## Pr2MgP8 (praseodymium magnesium phosphide) in P2_1/c, no. 14, temperature: 300
ML-r2SCAN+rVV10 results
isotopically pure average lattice thermal conductivity at 300 K (r2SCAN, BTE): 3.4 W m⁻¹ K⁻¹

## Al2P3N7 in P-421m, temperature: 300
ML-DFT-r2SCAN results
isotopically pure average lattice thermal conductivity at 300 K (r2SCAN, BTE): 30.7 W m⁻¹ K⁻¹

## ordered Cd0.5Zn0.5Se in P-4m2, no. 115
ML-r2SCAN+rVV10 results
isotopically pure average lattice thermal conductivity at 300 K (r2SCAN, BTE): 7.0 W m⁻¹ K⁻¹

## orthorhombic MgSnN2
ML-r2SCAN+rVV10 results
isotopically pure average lattice thermal conductivity at 300 K (r2SCAN, BTE): 51 W m⁻¹ K⁻¹

## KBaAs (potassium barium arsenide) in P-62m, no. 189
ML-r2SCAN+rVV10 results
isotopically pure average lattice thermal conductivity at 300 K (r2SCAN, BTE): 1.14 W m⁻¹ K⁻¹

## AlBi2BO6 in Cc, temperature: 300
ML-DFT-r2SCAN results
isotopically pure average lattice thermal conductivity at 300 K (r2SCAN, BTE): 2.04 W m⁻¹ K⁻¹

## Cu6Ag2As6Se15 in C2, no. 5, temperature: 300
ML-r2SCAN+rVV10 results
isotopically pure average lattice thermal conductivity at 300 K (r2SCAN, BTE): 0.63 W m⁻¹ K⁻¹

## RbK2Ag3P2 (rubidium potassium silver phosphide) in R-3m, no. 166
ML-r2SCAN+rVV10 results
isotopically pure average lattice thermal conductivity at 300 K (r2SCAN, BTE): 1.30 W m⁻¹ K⁻¹

## Tl12AsP3O12 in P-1, no. 2
ML-r2SCAN+rVV10 results
isotopically pure average lattice thermal conductivity at 300 K (r2SCAN, BTE): 0.46 W m⁻¹ K⁻¹

## Cs3Li3Ga3TeH7 in P2_1, no. 4, at 300 K
ML-DFT-r2SCAN results
lattice thermal conductivity κ_pure of isotopically pure material: 0.61 W m⁻¹ K⁻¹

## MgB2S4 in P42/m, at 300 K
ML-r2SCAN+rVV10 results
lattice thermal conductivity κ_pure of isotopically pure material: 5.5 W m⁻¹ K⁻¹

## Li3As (lithium arsenide) in P6_3/mmc, no. 194, at 300 K
ML-DFT-r2SCAN results
lattice thermal conductivity κ_pure of isotopically pure material: 3.2 W m⁻¹ K⁻¹

## CuZn2AlS4 (copper zinc aluminum sulfide) in Pc, no. 7
ML-r2SCAN+rVV10 results
isotopically pure average lattice thermal conductivity at 300 K (r2SCAN, BTE): 10.2 W m⁻¹ K⁻¹

## K2AuPO4 in P2_1/m, no. 11, at 300 K
ML-DFT-r2SCAN results
lattice thermal conductivity κ_pure of isotopically pure material: 1.01 W m⁻¹ K⁻¹

## TlAgGa2Si2O8 in R3, no. 146, temperature: 300
ML-DFT-r2SCAN results
isotopically pure average lattice thermal conductivity at 300 K (r2SCAN, BTE): 0.86 W m⁻¹ K⁻¹

## Be3InAlO6 (beryllium indium aluminum oxide) in P-42m, no. 111, at 300 K
ML-DFT-r2SCAN results
lattice thermal conductivity κ_pure of isotopically pure material: 28.2 W m⁻¹ K⁻¹